Ni₂Zr (#164) by ML-r²SCAN => bulk modulus 165 GPa
MgCu₃Si₂Ag₂Rh₂ (#11) by ML-r²SCAN => bulk modulus 141 GPa
Ba₂CaCuTe₄O₁₆ (#2) by ML-r²SCAN => bulk modulus 74 GPa
Mg₂GeF₆ (#164) by ML-r²SCAN => bulk modulus 82 GPa
C₁₀H₈CdN₂O₂S₂ (#14) by ML-r2SCAN+rVV10 => bulk modulus 17.0 GPa
CaZnCl₂O (#160) by ML-r²SCAN => bulk modulus 32.9 GPa
Fe₇Ni₃Ag₃Ge₃B (#119) by ML-r²SCAN => bulk modulus 142 GPa
Ac2MgTiTe6 (P21/c) by ML-r2SCAN+rVV10 => bulk modulus 49.8 GPa
dilithium 4,4'-biphenyldicarboxylate (C₁₄H₈Li₂O₄) by ML-r2SCAN+rVV10 => bulk modulus 20.7 GPa
Zr₂Ir₃Zn₂ (#160) by ML-r²SCAN => bulk modulus 186 GPa
TiFe₇Pd₁₆Pt₈ (#44) by ML-r²SCAN => bulk modulus 202 GPa
YScTa₂Fe₈ (#161) by ML-GGA-PBEsol => bulk modulus 176 GPa